Gd(CN2)F [Cmcm], at 300 K | ML-DFT (r2SCAN) | isotopically pure lattice thermal conductivity: 4.7 W/(m K)
AlScY₂B₄O₁₂ [C2, #5] | ML-DFT (r2SCAN) | κ_L (avg., isotopically pure, 300 K, r2SCAN-BTE): 6.9 W/(m K)
TlSb₃F₁₈ [P-3, #147] | ML-r2SCAN+rVV10 | κ_L (avg., isotopically pure, 300 K, r2SCAN-BTE): 0.90 W/(m K)
Mg4SnP2Se3 [I-4m2], temperature: 300 | ML-DFT (r2SCAN) | κ_L (avg., isotopically pure, 300 K, r2SCAN-BTE): 15.7 W/(m K)